Q: What does ML-r2SCAN give for the (021) C<sub>15</sub>H<sub>16</sub>N<sub>2</sub>S surface in P-1 (from the bulk band edges)?
A: The valence band maximum below the vacuum level is 5.28 eV.

Task: estimate the ML-HSE06 result for the (001) LaP<sub>2</sub>O<sub>2</sub>N<sub>3</sub> surface in P2<sub>1</sub>/c (from the bulk band edges).
Answer: valence band maximum below the vacuum level 6.44 eV

Task: estimate the ML-HSE06 result for the (110) NpBO<sub>4</sub> surface in I4<sub>1</sub>/amd (from the bulk band edges).
Answer: valence band maximum below the vacuum level 8.22 eV

Q: What does ML-r2SCAN+U give for the (110) surface plane of silver nickel oxide Ag<sub>2</sub>NiO<sub>2</sub> in I4/mmm (from the bulk band edges)?
A: The valence band maximum below the vacuum level is 5.48 eV.

Q: What does ML-HSE06 give for the (10-1) surface plane of calcium gallium arsenide Ca<sub>3</sub>Ga<sub>2</sub>As<sub>4</sub> in C2/c (from the bulk band edges)?
A: The valence band maximum below the vacuum level is 3.84 eV.

Task: estimate the ML-r2SCAN+rVV10 result for the (101) anti-K2NiF4-type Ca<sub>4</sub>Bi<sub>2</sub>O surface (from the bulk band edges).
Answer: valence band maximum below the vacuum level 2.91 eV

Q: What does ML-r2SCAN give for the (100) surface plane of indium molybdenum oxide In<sub>2</sub>MoO<sub>6</sub> in P4<sub>2</sub>/mnm (from the bulk band edges)?
A: The valence band maximum below the vacuum level is 7.97 eV.

Task: estimate the ML-HSE06 result for the (10-1) surface plane of Y<sub>2</sub>Te<sub>3</sub> (yttrium sesquitelluride) in P2<sub>1</sub>/m (from the bulk band edges).
Answer: valence band maximum below the vacuum level 5.48 eV

Q: What does ML-r2SCAN give for the (001) BaRh<sub>2</sub>Si<sub>4</sub>Te<sub>6</sub> surface in Pbca (from the bulk band edges)?
A: The valence band maximum below the vacuum level is 4.73 eV.

Q: What does ML-HSE06 give for the (20-1) surface of Ba4SrU3O12 in C2 (from the bulk band edges)?
A: The valence band maximum below the vacuum level is 2.85 eV.

Q: What does ML-r2SCAN+rVV10 give for the (110) surface plane of CdSnP<sub>2</sub> (cadmium tin phosphide) in Pna2<sub>1</sub> (from the bulk band edges)?
A: The valence band maximum below the vacuum level is 5.26 eV.

Q: What does ML-HSE06 give for the (021) surface plane of rubidium palladium fluoride Rb<sub>2</sub>PdF<sub>6</sub> in Cmc2<sub>1</sub> (from the bulk band edges)?
A: The valence band maximum below the vacuum level is 8.87 eV.

Task: estimate the ML-r2SCAN result for the (130) surface plane of lanthanum yttrium aluminum oxide LaYAl<sub>2</sub>O<sub>6</sub> in Imm2 (from the bulk band edges).
Answer: valence band maximum below the vacuum level 6.62 eV

Task: estimate the ML-HSE06 result for the (0001) Ho<sub>2</sub>O<sub>2</sub>Se surface in P-3m1 (from the bulk band edges) (remark: 4f levels left out).
Answer: valence band maximum below the vacuum level 5.07 eV

Task: estimate the ML-HSE06 result for the (0001) ordered Ba<sub>0.75</sub>Sr<sub>0.25</sub>Se<sub>0.5</sub>S<sub>0.5</sub> surface in P-31c (from the bulk band edges).
Answer: valence band maximum below the vacuum level 5.39 eV

Q: What does ML-r2SCAN give for the (210) surface plane of CaSO<sub>4</sub> (calcium sulphate) in Pnma (from the bulk band edges)?
A: The valence band maximum below the vacuum level is 8.19 eV.

Task: estimate the ML-HSE06 result for the (10-1) surface of Al2SnO5 in P2/m (from the bulk band edges).
Answer: valence band maximum below the vacuum level 8.53 eV

Task: estimate the ML-HSE06 result for the (110) surface plane of barium magnesium indium hydride BaMg<sub>2</sub>InH<sub>8</sub> in C2 (from the bulk band edges).
Answer: valence band maximum below the vacuum level 4.86 eV

Task: estimate the ML-r2SCAN result for the (010) surface of YO2 in Pnna (from the bulk band edges).
Answer: valence band maximum below the vacuum level 4.65 eV

Q: What does ML-HSE06 give for the (010) Pa<sub>2</sub>Se<sub>3</sub>O<sub>11</sub> surface in P2<sub>1</sub>2<sub>1</sub>2 (from the bulk band edges)?
A: The valence band maximum below the vacuum level is 8.25 eV.

Q: What does ML-r2SCAN+rVV10 give for the (132) surface of SnS in Cmcm (from the bulk band edges)?
A: The valence band maximum below the vacuum level is 4.64 eV.

Q: What does ML-r2SCAN+U give for the (101) surface of Hf2MnTeO6 in I4/m (from the bulk band edges)?
A: The valence band maximum below the vacuum level is 4.79 eV.

Task: estimate the ML-r2SCAN result for the (11-20) surface of In2S3 in P61 (from the bulk band edges).
Answer: valence band maximum below the vacuum level 6.50 eV

Task: estimate the ML-r2SCAN result for the (001) surface plane of barium hafnium oxide Ba<sub>3</sub>Hf<sub>2</sub>O<sub>7</sub> in I4/mmm (from the bulk band edges).
Answer: valence band maximum below the vacuum level 3.97 eV